Estimates, from a fitted model

For each compound: ML-estimated band gap E_g [eV]; ML-estimated formation enthalpy per atom [eV/at.]; ML-estimated thermal conductivity [W/(m K)]; ML-estimated static permittivity
Mg₀.₉₇Ga₁.₉₇Fe₀.₀₁O₄ (No. 227) 5.03, -2.5, 12.5, 9
Pd₀.₀₂Pt₀.₉₈O₂ (No. 164) 1.33, -0.55, 66, 12
Bi2As2Se3S3 1.13, -0.23, 0.65, 56
SrIn₂Tl₂Se₇ 1.70, -0.73, 0.422, 18
Na₀.₂Rb₀.₈BiS₂ 1.21, -0.78, 0.58, 42
InS₀.₃₁Se₀.₆₉ 1.46, -0.62, 3.43, 12
BaPr2BeO5 5.01, -3.4, 1.85, 25
BaLaPrO₄ 4.59, -3.5, 1.41, 28